# Estimates from a network trained on simulations for materials that may not exist (not calculations)

[an ML model of a learned potential] a-Sr₀.₄₈Si₀.₄₁Mg₀.₁₁O₁.₄₁: density = 3.62 g/cm^3
[an ML model of a learned potential] amorphous silicon tantalum titanium oxynitride (Ta/(Si+Ta+Ti) = 0.44, Ti/(Si+Ta+Ti) = 0.11, N/(N+O) = 0.1): density = 4.58 g/cm^3
[an ML model of a learned potential] a-Y₀.₃₅Ta₀.₂₃La₀.₂₂Si₀.₂O₁.₈₃: density = 5.70 g/cm^3
[an ML model of a learned potential] amorphous As38Sb19Al14Te29: density = 5.22 g/cm^3
[an ML model of a learned potential] amorphous Ge23As22Te55: density = 5.19 g/cm^3
[an ML model of a learned potential] a-Y₀.₆Mg₀.₃₃Ti₀.₀₇O₁.₃₇: density = 4.45 g/cm^3
[an ML model of a learned potential] amorphous Ti60La21Mg13Si6 oxide: density = 4.70 g/cm^3
[an ML model of a learned potential] amorphous La75Co16As9 oxide: density = 5.57 g/cm^3